NiGe/O-terminated diamond(111) metal-semiconductor junction by ML-r²SCAN => interface energy per unit area -2.2 J/m^2
monolayer Sb2Te3 on NbC(100) by ML-r²SCAN+rVV10 with HSE06 band edges (remark: this method failed a lab check) => n-SBH -0.4 eV
Zr4In4Ir3RuPt4 (P-3m1) by ML-r²SCAN => incompressibility 186 GPa
amorphous Cr73P16Mg11 oxide by ML-r²SCAN+rVV10 (remark: a learned potential made the glass) => density ρ 3.8 g cm⁻³
MoCuAl₂O₄(100) surface (No. 5), from the bulk band edges by ML-r²SCAN => valence band maximum below the vacuum level 4.6 eV
ZnHgS2 (Pna21), (010) surface, from the bulk band edges by ML-r²SCAN => valence band maximum below the vacuum level 6.0 eV
Al₆CrTi₁₇ (No. 38) by ML-r²SCAN => rigidity modulus 60 GPa
a-Te₀.₆₂Ge₀.₂₄Ga₀.₁₄ by ML-r²SCAN+D3 (remark: a learned potential made the glass) => predicted E_gap (excl. tail states) 1.0 eV
BaB₃N₃F₂ (No. 147) by ML-r²SCAN+rVV10 => electron effective mass m* 0.8 m₀
TiMg₃N₃(0001) surface (No. 194) by ML-r²SCAN => work function φ 3.4 eV
largely disordered BaW/amorphous HfO₂ by ML-r²SCAN (remark: a learned potential made the glass; this method failed a lab check) => effective work function 3.3 eV
UCs₂F₆(10-12) surface (No. 164) by ML-r²SCAN+U+rVV10 => surface energy 0.4 J/m^2
InAs/In₀.₅₆₂₅Ga₀.₄₃₇₅As₀.₈₁₂₅Sb₀.₁₈₇₅ heterostructure on AlP(001) by ML-HSE06 with spin–orbit coupling (remark: this method failed a lab check) => hole barrier from InAs into In₀.₅₆₂₅Ga₀.₄₃₇₅As₀.₈₁₂₅Sb₀.₁₈₇₅ -0.2 eV
alpha-Ta, manganese dissolved at low concentration by ML-r²SCAN => dissolution energy from the elemental solute 0.3 eV
BaGe2B6 (R3m) by ML-r²SCAN => low-frequency dielectric constant 11
cubic Fe(110)/orthorhombic AlGaN₂(100) [wurtzite (11-20)] stack by ML-r²SCAN+rVV10 with HSE06 band edges (remark: this method failed a lab check) => n-SBH 1.8 eV